Rough figures, taken from calculations and perturbed at random

c-Si, Te in place of one Si atom paired with a C atom at an interstitial site by approximate HSE06 (remark: the host may rearrange around Te_Si–C_i(+1); the host may rearrange around Te_Si–C_i(0)) → ε(+1/0) above the valence band maximum 0.9 eV
ferroelectric orthorhombic HfO2, complex of carbon on the oxygen site and strontium on the hafnium site by approximate HSE06 (remark: C_O–Sr_Hf(+5) has rearranged away from the named sites; C_O–Sr_Hf(+5) may not be converged; C_O–Sr_Hf(+4) has rearranged away from the named sites; C_O–Sr_Hf(+4) may not be converged) → +5/+4 level, VBM-referenced 0.53 eV
zinc-blende ZnSe (F-43m), Zn vacancy by approximate HSE06 → E(-1/-2) − E_VBM 0.74 eV
cubic Y2O3 (Ia-3), Ge on Y's site next to N on O's site by approximate HSE06 (remark: Ge_Y–N_O(+5) may not be converged) → transition level above valence band (+5/+4) -0.11 eV
monoclinic ZrO2 (P21/c), C substituting for O paired with a Nb atom occupying a Zr site by approximate HSE06 → location of ε(-1/-2) above the valence band edge 4.8 eV
4H-SiC, Ga on Si's site next to interstitial O by approximate HSE06 → 0/-1 thermodynamic level (from VBM) 1.69 eV
β-Ga2O3, substitutional N on the O sublattice beside Be replacing a Ga atom by approximate HSE06 (remark: Be_Ga–N_O(+2) has rearranged away from the named sites; the host may rearrange around Be_Ga–N_O(+2); Be_Ga–N_O(+1) is lower with its parts further apart) → transition level above valence band (+2/+1) 1.39 eV
h-BN (P63/mmc), B_N-B_N pair by approximate HSE06 → +1/0 charge-state transition energy above the VBM 0.52 eV
zinc-blende GaAs, Mg on Ga's site next to Si on As's site by approximate HSE06 → transition level above valence band (0/-1) -0.01 eV
2H-WS2, nearest-neighbour configuration of one Nb atom in place of a host W atom and a single N atom replacing S by approximate HSE06 → ε(-1/-2) − E_V 0.76 eV
β-Si3N4, vacancy on the Si sublattice in the first coordination shell of interstitial O by approximate HSE06 (remark: v_Si–O_i(-4) may not be converged; the host may rearrange around v_Si–O_i(-5); v_Si–O_i(-5) may not be converged; v_Si–O_i can rearrange into a lower defect) → E(-4/-5) − E_VBM 4.16 eV
bixbyite In2O3, complex of a Hf_In substitution and nitrogen replacing an oxygen atom by approximate HSE06 (remark: Hf_In–N_O(+5) has rearranged away from the named sites; Hf_In–N_O(+5) may not be converged; Hf_In–N_O(+3) has rearranged away from the named sites) → thermodynamic charge transition level (+5/+3) from the valence band 0.65 eV
Hf0.5Zr0.5O2 in hafnia's polar orthorhombic form, with Hf and Zr in alternate (001) planes, nearest-neighbor pair of an O vacancy and a vacancy on the O site by approximate HSE06 → (+1/0) level measured from the valence band maximum 4.01 eV
wurtzite AlN (P63mc), Ga_Al-V_Al pair by approximate HSE06 (remark: Ga_Al–v_Al can rearrange into a lower defect) → transition level above valence band (-2/-3) 3.41 eV
rutile GeO2 (P42/mnm), Sb atom occupying a Ge site next to a Ge vacancy by approximate HSE06 (remark: the host may rearrange around Sb_Ge–v_Ge(0)) → 0/-2 level, VBM-referenced 1.34 eV
wurtzite GaN, V_Ga vacancy beside In at a Ga site by approximate HSE06 (remark: In_Ga–v_Ga can rearrange into a lower defect) → transition level above valence band (-1/-2) 2.17 eV
diamond, first-neighbour pair formed by the Mg-on-C substitution and substitutional Sn on the C site by approximate HSE06 → location of ε(+1/0) above the valence band edge 1.29 eV
bixbyite Sc2O3, F_O-V_O pair by approximate HSE06 → ε(+2/+1) above the valence band maximum 4.14 eV
MgO (Fm-3m), N atom occupying an O site by approximate HSE06 (remark: N_O(+4) may not be converged) → +4/+3 charge-state transition energy above the VBM 0.53 eV
orthorhombic Si2N2O, complex of C on the N sublattice and one P atom in place of a host Si atom at nearest-neighbour separation by approximate HSE06 → E(0/-2) − E_VBM 5.49 eV
rutile SnO2 (P42/mnm), Ga atom occupying a Sn site beside Al substituting for Sn by approximate HSE06 → thermodynamic charge transition level (-1/-2) from the valence band 1.56 eV
alpha-quartz SiO2 (P3221), S on O's site next to interstitial F by approximate HSE06 (remark: S_O–F_i(+3) can rearrange into a lower defect; S_O–F_i(+3) may not be converged; the host may rearrange around S_O–F_i(+3)) → position of the +3/+1 level above the VBM 0.5 eV
wurtzite ZnO, S substituting for O with Ag at a site normally held by Zn as its nearest neighbour by approximate HSE06 (remark: Ag_Zn–S_O(+5) can rearrange into a lower defect; Ag_Zn–S_O(+5) has rearranged away from the named sites; the host may rearrange around Ag_Zn–S_O(+5); Ag_Zn–S_O(+5) may not be converged) → E(+5/+3) − E_VBM 0.73 eV
α-Al2O3, C_Al-C_O complex by approximate HSE06 (remark: a level of C_Al–C_O may be missing) → transition level above valence band (+3/0) 3.38 eV